# Estimates from a network trained on simulations for possibly hypothetical materials (not calculations)

| formula | space group | functional | result |
|---|---|---|---|
| orthorhombic AgNiCo | Pnma, no. 62 | ML-r2SCAN | ε″ (interband, 1.25 eV) 31.4 |
| tetragonal LaMg$_2$Ti$_2$ | I4/mmm, no. 139 | ML-r2SCAN | ε″ (interband, 0.75 eV) 50.7 |